Calculated results with some random noise added

| Crystal | Space group | Case | Functional | Remark | Result |
|---|---|---|---|---|---|
| monoclinic HfO2 | - | Sc–vacancy defect pair (Sc_Hf–V_O) | approximate hybrid DFT (HSE06) | - | E(+/0) - E_VBM 3.95 eV |
| diamond cubic Si | Fd-3m | P on Si's site next to interstitial C | approximate hybrid DFT (HSE06) | - | E(+/0) - E_VBM -0.25 eV |
| monoclinic O2Zr | P2_1/c, No. 14 | Ga–Mg defect pair (Ga_Zr–Mg_Zr) | approximate hybrid DFT (HSE06) | - | binding energy of the complex for Ga_Zr^- + Mg_Zr^2- -> (Ga_Zr-Mg_Zr)^3- (positive means attraction) -0.45 eV |
| beta-N4Si3 | - | C–H defect pair (C_Si–H_i) | approximate hybrid DFT (HSE06) | - | binding energy of the complex for C_Si^0 + H_i^+ -> (C_Si-H_i)^+ (positive means attraction) 0.84 eV |
| rhombohedral FOY | R-3m, No. 166 | Pd diffusing interstitially, rhombohedral, charge state +2 | approximate DFT (r2SCAN) | In r2SCAN the search met a form with two or more host atoms on other elements' sites, 2.6 eV under the path's top; The r2SCAN search in 96 sites also met a path whose top is at only about 2.2 eV | 2D migration barrier in the (0 0 1) plane 2.62 eV |
| HfZrO4 | Pc | N on O's site, an ordered alloy | approximate hybrid DFT (HSE06) | the host may rearrange around N_O(+5); N_O(+5) may not be converged | E(5+/3+) - E_VBM 1.16 eV |
| α-quartz O2Si | P3_221, No. 154 | P–S defect pair (P_Si–S_O) | approximate hybrid DFT (HSE06) | - | binding energy of the complex for neutral pair from neutral constituents (positive means attraction) 1.04 eV |
| AlN | - | Ge–Ti defect pair (Ge_Al–Ti_Al) | approximate hybrid DFT (HSE06) | - | binding energy of the complex for Ge_Al^+ + Ti_Al^0 -> (Ge_Al-Ti_Al)^+ (positive means attraction) 0.16 eV |
| 4H-CSi | - | C–vacancy defect pair (C_Si–V_Si) | approximate hybrid DFT (HSE06) | C_Si–v_Si can rearrange into a lower defect; v_Si can rearrange into a lower defect | binding energy of the complex for neutral pair from neutral constituents (positive means attraction) 0.25 eV |
| GaN | - | C–F defect pair (C_Ga–F_i) | approximate hybrid DFT (HSE06) | C_Ga–F_i can rearrange into a lower defect; F_i can rearrange into a lower defect | binding energy of the complex for C_Ga^+ + F_i^0 -> (C_Ga-F_i)^+ (positive means attraction) 1.63 eV |